Surrogate-model predictions for materials that may not exist (not first-principles results):

ML-HSE06 with spin–orbit coupling run on In₀.₅Al₀.₀₆₂₅Ga₀.₄₃₇₅Sb/InₓGa₁₋ₓP (x = 0.625) heterojunction grown on GaAs₀.₅₆₂₅Sb₀.₄₃₇₅(001) (remark: this method failed a lab check) finished: conduction band step from In₀.₅Al₀.₀₆₂₅Ga₀.₄₃₇₅Sb to In₀.₆₂₅Ga₀.₃₇₅P = -0.15 eV
ML-r²SCAN run on Ni2Si3 (P63/mmc) finished: plasma energy ħω_p = 6.42 eV